Machine-learning estimates, not calculations

H-phase Ti2AlN(0001)/D03 LaMg3(111) by ML-r²SCAN+rVV10 => W_sep 2.79 J m⁻²